Estimated by a model fitted to DFT

* hexagonal Nb4AlC3 (0001) deposited on monoclinic Pd5B2 (100): ML-r2SCAN+rVV10 work of separation 4.04 J/m²
* cubic Ag (100) deposited on tetragonal In (110): ML-r2SCAN+rVV10 work of separation 1.7 J/m²
* Be(0001) on Sc-ended ScB2(11−21) (aluminium diboride structure): ML-r2SCAN+rVV10 (remark: this method has passed no lab check, and failed one on pairs that react) work of separation 1.9 J/m²
* W (111) [Pm-3n] deposited on cubic Nb3Au (111): ML-r2SCAN+rVV10 work of separation 6.08 J/m²
* orthorhombic NbB (001) deposited on orthorhombic Pd3S (110): ML-r2SCAN+rVV10 work of separation 4.11 J/m²
* hexagonal Ti2AlC (0001) deposited on hexagonal Lu (0001): ML-r2SCAN+rVV10 work of separation 3.32 J/m²
* cubic Rb2TeCl6 (110) deposited on cubic RbAu (110): ML-r2SCAN+rVV10 work of separation 0.29 J/m²
* tetragonal CuInTe2 (110) deposited on cubic BaF2 (110): ML-r2SCAN+rVV10 work of separation 0.51 J/m²
* Im-3m Li(110) on R-3m PdCoO2(01-12): ML-r2SCAN+rVV10 work of separation 2.63 J/m²
* orthorhombic Ag2GeS3 (100) deposited on cubic CdTe (110): ML-r2SCAN+rVV10 work of separation 0.26 J/m²
* CuPd (110) on top of baddeleyite-structured HfO2 (−111): ML-r2SCAN+rVV10 (remark: this method failed a lab check: a work of adhesion's change between two substrates) work of separation 1.24 J/m²
* rhombohedral ZnPdF6 (01-12) deposited on trigonal SiO2 (10-10): ML-r2SCAN+rVV10 work of separation 2.82 J/m²